A fitted model's guesses for known or invented materials (not calculations):

compound; symmetry; functional; result
C7H7N5O2S; P-1; ML-r²SCAN+rVV10 shifted to the HSE06 gap; Abbe number (νd) 26.0
VCr2; Fd-3m; ML-r²SCAN+rVV10; total DOS at the Fermi energy 0.81 per eV per atom
Ba7PdFe6F34; C2/m; ML-r²SCAN+U; logarithmic derivative of the magnetic moment with respect to volume 0.00
In2SnO4; P4122; ML-DFT (r2SCAN); total infrared absorption intensity 5482 km/mol